Approximate values from a learned model for materials that may not exist (not calculations).

Task: estimate the ML-r²SCAN result for Al6Ba4O12Se [I-43m] (remark: without LO-TO splitting).
Answer: highest phonon wavenumber at q = 0 (without LO–TO splitting) 933 cm⁻¹

Task: estimate the ML-r2SCAN+rVV10 result for BaTbAgS3 [C2/m] (remark: without LO-TO splitting).
Answer: highest phonon wavenumber at q = 0 (without LO–TO splitting) 293 cm⁻¹